- Pb4Y5 (Cmce, #64): ML-r²SCAN bulk modulus 59 GPa
- PtRhMnSc (F-43m, #216): ML-r²SCAN bulk modulus 161 GPa
- Cd3BaTe4 (P-43m, #215): ML-r²SCAN bulk modulus 33.0 GPa
- AuRe3Al7 (I4mm, #107): ML-r²SCAN bulk modulus 172 GPa
- Mo4Ge2N (P-62m): ML-r²SCAN bulk modulus 234 GPa
- Ca2IrPtGe4 (Amm2): ML-r²SCAN bulk modulus 91 GPa
- PtY2BaO5 (P4/mbm, #127): ML-r²SCAN bulk modulus 146 GPa
- CuTiLa2Ge2N2 (P-4m2, #115): ML-PBEsol bulk modulus 111 GPa
- MnCoTe2 (P-4m2, #115): ML-r2SCAN+rVV10 bulk modulus 23.9 GPa
- GaRu2Ge (P4/mmm, #123): ML-r²SCAN bulk modulus 231 GPa
- BiIn4Mg3 (C2/m, #12): ML-r²SCAN bulk modulus 42.6 GPa
- CsY2AgSe4 (Cmcm): ML-r2SCAN+rVV10 bulk modulus 48.7 GPa